Estimates for ideal, clean interfaces

Im-3m Li(110) on Pm-3m Ni3Ge(100); ML-estimated r2SCAN+rVV10; work of separation: 2.54 J/m²
RuAl(110) [Pm-3m] on a SnSe(100) [Pnma] substrate; ML-estimated r2SCAN+rVV10 (remark: this method failed a lab check: work of separation); work of separation: 1.52 J/m²
P4/mmm CoPt(101) on P6/mmm YSi2(11-20); ML-estimated r2SCAN+rVV10; work of separation: 3.12 J/m²
Re(10-10) [P6$_3$/mmc] on a Sr$_2$Ru$_3$O$_{10}$(100) [C2/m] substrate; ML-estimated r2SCAN+rVV10; work of separation: 2.52 J/m²
NbTe$_4$(110) [P4/mcc] on a CsH(100) [Fm-3m] substrate; ML-estimated r2SCAN+rVV10 (remark: this method failed a lab check: work of separation); work of separation: 0.21 J/m²
MoP(10-10) [P-6m2] on a HgI$_2$(001) [P4$_2$/nmc] substrate; ML-estimated r2SCAN+rVV10 (remark: this method failed a lab check: work of separation); work of separation: 0.39 J/m²
LiRhO$_2$(0001) [R-3m] on a B$_6$As(01-12) [R-3m] substrate; ML-estimated r2SCAN+rVV10; work of separation: 2.08 J/m²
Zr$_5$Te$_4$(100) [I4/m] on an YPtSb(110) [F-43m] substrate; ML-estimated r2SCAN+rVV10 (remark: this method failed a lab check: work of separation); work of separation: 0.78 J/m²
NiGe(011) [Pnma] on a TmOI(001) [P4/nmm] substrate; ML-estimated r2SCAN+rVV10 (remark: this method failed a lab check: work of separation); work of separation: 0.35 J/m²
FePd(101) [P4/mmm] on a SrGeTeO$_6$(11-20) [P312] substrate; ML-estimated r2SCAN+rVV10 (remark: this method failed a lab check: work of separation); work of separation: 2.02 J/m²
HoTl(110) [Pm-3m] on an YCu$_5$(10-10) [P6/mmm] substrate; ML-estimated r2SCAN+rVV10; work of separation: 2.51 J/m²
Au(110) [Fm-3m] on a MoO$_2$(10-1) [P2$_1$/c] substrate; ML-estimated r2SCAN+rVV10; work of separation: 0.78 J/m²